Properties predicted by machine learning for known or invented materials (not simulated directly).

We ran ML-r2SCAN on Sr2AgSbO6 (P2_1/c, #14) and found that its average electron effective mass is 4.7 m_0.
When BeAl2SiO6 (I4_1/amd, #141) is calculated with ML-r2SCAN, the average electron effective mass is 0.46 m_0.